| compound | functional | interface energy [J/m²] |
|---|---|---|
| O-terminated diamond(110) with a TiB overlayer | ML-DFT-r2SCAN | -3.8 |
| InP(100) with an YCu5 overlayer | ML-DFT-r2SCAN | -0.1 |
| Si(100) with a CaAg overlayer | ML-DFT-r2SCAN | 0.0 |
| ScB12 on BAs(001) | ML-DFT-r2SCAN | 1.7 |
| GaN(0001) with a Pd overlayer | ML-DFT-r2SCAN | 0.2 |
| InAlAs2(110) with a HfH2 overlayer | ML-DFT-r2SCAN | 1.0 |
| c-BN(001) with a WB2 overlayer | ML-DFT-r2SCAN | 4.5 |
| CdZnTe2(110) with a ZrSi2 overlayer | ML-DFT-r2SCAN | 0.5 |
| GaP(110) with a PtCoO2 overlayer | ML-DFT-r2SCAN | -1.6 |
| O-terminated diamond(100) with a ScH2 overlayer | ML-DFT-r2SCAN | -6.3 |
| Pb on CdZnTe2(110) | ML-DFT-r2SCAN | 0.3 |
| Y3Ge5 on ZnTe(001) | ML-DFT-r2SCAN | -0.2 |